Learned estimates of DFT results:

an ML model of a dielectric-dependent hybrid with spin–orbit coupling run on La0.5Bi0.5Al0.75Sc0.25O3/NaTa0.5Sb0.5O3 on BiAl0.25Sc0.75O3(001) (remark: this method failed a lab check) finished: Ec(NaTa0.5Sb0.5O3) - Ec(La0.5Bi0.5Al0.75Sc0.25O3) = 0.17 eV
ML-r2SCAN meta-GGA run on PdTa3Se6 in P6322, (10-10)-oriented surface finished: surface energy per unit area = 0.82 J m⁻²
ML-r2SCAN meta-GGA run on Fr2Pd2BrF7 in P21/m, (001) surface finished: ionization potential = 5.47 eV
ML-r2SCAN+rVV10 run on CsTeCN in Pnma, (010)-oriented surface, from the bulk band edges finished: ionization potential = 5.03 eV
ML-r2SCAN with HSE06's shift run on amorphous Li61Y22Ti9Al8 oxide (remark: a learned potential made the glass; this method failed a lab check) finished: estimated Tauc gap energy ET = 4.75 eV
ML-r2SCAN+rVV10 with HSE06 band edges run on Ga2SbAs in P-4m2, C atom occupying an As lattice site, at the allowed chemical potentials that minimize its formation energy (remark: further charges may be stable) finished: formation energy with the Fermi level at midgap = 1.84 eV
ML-r2SCAN+rVV10 run on Ag2BiBr5 in P41212 finished: estimated VBM–CBM gap = 2.29 eV
ML-r2SCAN+U run on YZnO3 in P21/c finished: K0 = 150 GPa
ML-r2SCAN+rVV10 with HSE06 band edges run on SrN2O6(110) on SiGe(110) finished: Ev(SrN2O6) - Ev(SiGe) = -5.02 eV
ML-HSE06 with spin–orbit coupling run on junction between GaAs1−xPx (x = 0.5) and In0.25Al0.5625Ga0.1875As0.375Sb0.625 on GaSb(001) (remark: this method failed a lab check) finished: Ev(GaAs0.5P0.5) - Ev(In0.25Al0.5625Ga0.1875As0.375Sb0.625) = 0.07 eV
ML-r2SCAN+rVV10 run on SnHf2Se6 in P-31m finished: E_f = -1.13 eV/atom
ML-r2SCAN meta-GGA run on a-SiO2/(Gd,Ho)Ox/a-HfO2 (Gd:Ho = 50:50 in the interlayer) (remark: a learned potential made the glass; this method failed a lab check; the HfO2 is largely crystalline) finished: threshold-voltage change (ΔVTH) = -0.389 V